Sr2Ag3Zn4Bi in P-4m2 / ML-r²SCAN / Drude plasma energy ħΩ_p: 4.20 eV